Estimates only: a machine-learned model predicted what each named method would give, and no value below is a calculation or measurement. Some random noise has been added.

The ML-r2SCAN+rVV10 prediction for the interfacial work of separation (both surfaces relaxed, impurity retained by the one that binds it more strongly) of the Pt(001)/PtCoO2(11-20) (delafossite structure) interface with 5.8 H atoms per square nanometre (remark: this method has passed no lab check, and failed one on pairs that react) is 2.43 J/m².
If ML-r2SCAN+rVV10 is used for the Au(111)/B-ended aluminium diboride-type TiB2(0001) stack with 0.43 ML of O between the layers (remark: this method has passed no lab check, and failed one on pairs that react), the resulting film-substrate work of separation (including relaxation, with the impurity remaining on the surface where it is more stable) is 1.2 J/m².
The ML-r2SCAN prediction for the work of adhesion (energy per area to part the interface into relaxed surfaces, leaving the impurity where the energy is lower) of the Al3Sc(111)/HfSi(210) (FeB structure) interface with a sheet density of 5.7e14 Si atoms per cm² (remark: not checked against measurements) is 2.0 J/m2.
Within ML-r2SCAN+rVV10, the work of separation after relaxation for Cr(110)/Sn-ended 211 MAX-type Zr2SnC(0001) with a sheet density of 1.0e15 Al atoms per cm² between film and substrate (remark: this method has passed no lab check, and failed one on pairs that react) comes to about 2.0 J/m2.
The predicted relaxed work of adhesion for an overlayer of Ru(0001) on molybdite-type MoO3(100) with H at a dose of 1.0e15 cm^-2 at the buried interface (remark: not checked against measurements), using ML-r2SCAN, is 0.4 J/m2.
Based on ML-r2SCAN, the relaxed separation work for the Cd(0001)/β-gallia-type Al2O3(100) interface after the addition of 8.2 atoms/nm² of Cr (remark: not checked against measurements) is estimated at about 0.6 J/m².
If you need the film-substrate work of separation (including relaxation, with the impurity remaining on the surface where it is more stable) for the interface between Au(111) and rock salt-type HfN(110) containing 5.5 O atoms per square nanometre (remark: this method has passed no lab check, and failed one on pairs that react), ML-r2SCAN+rVV10 gives 1.1 J/m2.
[ML-r2SCAN+rVV10] The work of separation after relaxation for a layer of K(110) on a substrate of rock salt-type TaN(110) with S at 1.17 monolayer coverage sandwiched between them (remark: this method has passed no lab check, and failed one on pairs that react) is 2.0 J/m2.
In ML-r2SCAN+rVV10, the work of separation associated with Al2O3(0001) (corundum structure) coated with Na(110), with 4.1 H atoms per square nanometre at the boundary (remark: this method failed a lab check: a work of adhesion's change between two substrates) is about 1.5 J/m2.
What does ML-r2SCAN+rVV10 give for the work of adhesion (energy per area to part the interface into relaxed surfaces, leaving the impurity where the energy is lower) of Ce(001) deposited over F at 3.6 atoms per nm² on TaSi2(10-11) (C40 structure) (remark: this method has passed no lab check, and failed one on pairs that react)? 2.6 J/m².
In this work, the work of separation for Au(001) on Si-ended FeSi-type CoSi(111) with B at a coverage of 0.75 ML trapped beneath the film (remark: this method has passed no lab check, and failed one on pairs that react) at the ML-r2SCAN+rVV10 level is about 2.49 J/m2.
If you need the relaxed separation work for Sn(100) in contact with B-ended ScB2(0001) (aluminium diboride structure) across an interface containing 1.2e15 atoms/cm² of Zr (remark: not checked against measurements), ML-r2SCAN gives 2.79 J/m².
Using ML-r2SCAN+rVV10, we find that the film-substrate work of separation (including relaxation, with the impurity remaining on the surface where it is more stable) for the RuAl(110)/WB(112) (α-MoB structure) junction incorporating 2/3 ML of Cl (remark: this method has passed no lab check, and failed one on pairs that react) is 0.6 J/m².
For the relaxed work of adhesion of the Zr(0001)/La2O3(0001) (A-type sesquioxide structure) interface with Al at 1.08 monolayer coverage (remark: this method failed a lab check: a work of adhesion's change between two substrates), ML-r2SCAN+rVV10 yields 1.5 J/m2.
The ML-r2SCAN value of the relaxed separation work for the TiN(001)/HfO2(101) (tetragonal zirconia structure) junction incorporating a sheet density of 1.1e15 Mg atoms per cm² (remark: not checked against measurements) is about 0.51 J/m2.
The entry for Zr-ended ZrB2(0001) (aluminium diboride structure) covered first with 7.7e14 atoms/cm² of F and then with Sr(001) (remark: not checked against measurements) records the ML-r2SCAN relaxed separation energy per unit area as 0.8 J/m².
